S on P's site in Zn2GeSiP4 (I-4) was studied in ML-r2SCAN with HSE06 band edges (remark: further charges may be stable), where its (0/-1) charge transition level above the VBM equals 1.70 eV.
Within ML-HSE06, Cl vacancy in Be4BCl3F8 (Amm2) (remark: further charges may be stable) is found to have a (0/-1) charge transition level above the VBM of 5.86 eV.
Nb_W in Lu2WO6 (P2_12_12_1, orthorhombic) was studied in ML-r2SCAN with HSE06 band edges (remark: further charges may be stable), where its (0/-1) charge transition level above the VBM equals 1.23 eV.
Within ML-HSE06, Fe on La's site in LaMg3Bi3 (R-3) (remark: further charges may be stable) is found to have a (0/-1) charge transition level above the VBM of 0.11 eV.
P_O in BaCa2As6H6O21 (P2_1, monoclinic) was studied in ML-HSE06 (remark: further charges may be stable), where its (0/-1) charge transition level above the VBM equals 3.46 eV.
Mg_Al in Al2S3 (I4_1/amd, tetragonal) was studied in ML-DD-RSH-CAM (remark: further charges may be stable), where its (0/-1) charge transition level above the VBM equals 0.52 eV.
Within ML-r2SCAN with HSE06 band edges, Vac_O in SrCa2Si3O9 (P-1, triclinic) (remark: further charges may be stable) is found to have a (0/-1) charge transition level above the VBM of 6.38 eV.
Within ML-HSE06, Cl_O in Bi14O16(SeO4)5 (C2, monoclinic) (remark: further charges may be stable) is found to have a (0/-1) charge transition level above the VBM of 2.28 eV.